Surrogate-model predictions for real and hypothetical materials

Formula, Theory, Remark, Valence-band offset (film minus the substrate) [eV]
"InGaSb2(001) (P-4m2) [zincblende (100)]/SrGd2O4(100) (Pnma) heterostructure, coincidence cell 2", ML-r2SCAN+rVV10 with HSE06 band edges, 4f levels left out, 2.85
NdRhO3(100) (Pnma)/KO(111) (Cmce) heterostructure, ML-r2SCAN+rVV10 with HSE06 band edges, 4f levels left out, -0.02
ZnTe(110) (F-43m)/LiRhO2(10-14) (R-3m) heterostructure, ML-r2SCAN+rVV10 with HSE06 band edges, -, 0.58
Sr3BiN(100) (Pm-3m)/Sc2Si2O7(110) (C2/m) heterostructure, ML-r2SCAN+rVV10 with HSE06 band edges, -, 4.80
Lu2O3(100) (Ia-3)/SrF2(111) (Fm-3m) heterostructure, ML-r2SCAN+rVV10 with HSE06 band edges, -, 3.20
Fm-3m PbS(111) on Fm-3m RbI(100), ML-r2SCAN+rVV10 with HSE06 band edges, -, 2.11
MgTiO3(01-12) (R-3)/RbCaF3(100) (Pm-3m) heterostructure, ML-r2SCAN+rVV10 with HSE06 band edges, -, 2.72
Ba2ZnSb2(010) (Ibam)/BaS(100) (Fm-3m) heterostructure, ML-r2SCAN+rVV10 with HSE06 band edges, -, 2.24
BaHI(001) (P4/nmm)/SiC2N4(100) (Pn-3m) heterostructure, ML-r2SCAN+rVV10 with HSE06 band edges, -, 1.19
SiS2(010) (Ibam)/Cu2CdGeSe4(001) (I-42m) heterostructure, ML-r2SCAN+rVV10 with HSE06 band edges, -, -2.25
P-3m1 HfSe2(0001) on P42/nmc ZrO2(101), ML-r2SCAN+rVV10 with HSE06 band edges, -, 1.92
BeF2(10-10) (P3121)/MgSiAs2(100) (I-42d) heterostructure, ML-r2SCAN+rVV10 with HSE06 band edges, -, -6.55